# Neural-network predictions for possibly hypothetical materials (not simulated directly)

GdInTeO6 (Fmm2) by ML-r2SCAN+U and HSE06 → ion-clamped dielectric constant 3.73
CsNbBAsO6 (Pna21) by ML-r2SCAN+U and HSE06 → ion-clamped dielectric constant 3.41
Na$_{2}$MgScF$_{7}$ (Imm2) by ML-r²SCAN → ion-clamped dielectric constant 1.99
MgAs$_{2}$O$_{6}$ (P6$_{3}$/mcm) by ML-HSE06 → ion-clamped dielectric constant 3.33
Ba$_{2}$VY$_{2}$O$_{8}$ (P4bm) by ML-HSE06 → ion-clamped dielectric constant 3.68
Ba3MnTa2O9 (C2/m) by ML-HSE06 → ion-clamped dielectric constant 4.22
YAgOTe (P4/nmm) by ML-r²SCAN → ion-clamped dielectric constant 7.72
Ba2Mg3F10 (C2/m) by ML-HSE06 → ion-clamped dielectric constant 2.20
Rb$_{4}$Al$_{2}$Ga$_{2}$Si$_{3}$Ge$_{3}$O$_{20}$ (R3m) by ML-r2SCAN and HSE06 → ion-clamped dielectric constant 2.56
Li3Ta3OTe2F12 (Cmcm) by ML-r2SCANh → ion-clamped dielectric constant 3.05
Y4Ti3O12 (P-3m1) by ML-r²SCAN → ion-clamped dielectric constant 5.24
KScGeS$_{4}$ (Pnma) by ML-r²SCAN → r2SCAN electronic dielectric constant 4.99
K$_{2}$Sn$_{2}$O$_{5}$ (C2/c) by ML-HSE06 → ion-clamped dielectric constant 3.14
Cs$_{3}$P$_{2}$SbO$_{6}$F$_{6}$ (P2/c) by ML-r²SCAN → ion-clamped dielectric constant 2.21
YSnF$_{7}$ (P2$_{1}$) by ML-HSE06 → ion-clamped dielectric constant 2.10
BaMn2Cl6 (C2/m) by ML-r2SCAN+U and HSE06 → ion-clamped dielectric constant 2.92
ordered MoTe$_{0.5}$Se$_{1.5}$ (Cmce) by ML-HSE06, on the structure from r2SCAN+rVV10 → optical dielectric constant ε$_{∞}$ calculated with HSE06 12.9
Cd3TeS2 (Fdd2) by ML-r2SCAN and r2SCAN+rVV10 → ion-clamped dielectric constant 6.33
MgGaGeAs$_{3}$ (Cc) by ML-r2SCAN and r2SCAN+rVV10 → ion-clamped dielectric constant 10.7
CaCdVO$_{3}$Te (P$\bar{1}$) by ML-r²SCAN → r2SCAN electronic dielectric constant 6.36
YCuNb$_{2}$O$_{8}$ (P2/c) by ML-HSE06, on the structure from r2SCAN0 → optical dielectric constant ε$_{∞}$ calculated with HSE06 6.03
Mg$_{4}$V$_{2}$O$_{9}$ (P$\bar{3}$c1) by ML-HSE06 → ion-clamped dielectric constant 4.24
BaNd$_{2}$CuO$_{5}$ (Pnma) by ML-r2SCAN+U and HSE06 → ion-clamped dielectric constant 4.34
La$_{2}$GaN$_{3}$ (C2/c) by ML-r²SCAN → ion-clamped dielectric constant 7.74